Estimates, from a fitted model

For each compound: ML-estimated band gap [eV]; ML-estimated modulus of rigidity [GPa]
Hg0.95Cd0.05Cr2Se4 | 0.73, 25.5
Gd0.588La0.392Eu0.01Tb0.01AlO3 | 6.55, 119
Pb0.51Sr0.49Se | 1.47, 25.8
Ga2Cu0.9Ag0.1S3.5 | 2.41, 31.9
Nd0.96Re0.04CuSeO | 2.43, 36.5
H3SeC2I | 2.44, 4.91
KBa4Ge3ClO10 | 4.71, 28.2
K2TiCu2Se4 | 1.73, 16.5
V0.98Sb0.02O2 | 0.61, 76
CSiPt | 0.92, 99
Al0.1Ga0.9N (P63mc) | 3.57, 113
Ca0.7Cd0.3HI | 4.06, 12.0
La4O6Se6Si3 | 3.04, 30.0
Zr0.81Ti0.19SnSe3 | 0.87, 18.4
Si3Sb4 | 0.68, 21.0
GaGe4S8 | 2.64, 15.5
Hg2GeS4 | 2.18, 17.9
Sr(LaO2)2 | 5.01, 48.1
NaLiMnO2 | 3.28, 41.7
O0.05C0.95 | 1.91, 80
YbCu3Pt4O12 (Im-3) | 0.86, 65
BaCu2Ge0.1Sn0.9Se4 | 1.61, 20.7
Na6FeSn2 | 0.40, 10.7
AgAlSnTe4 | 0.95, 16.0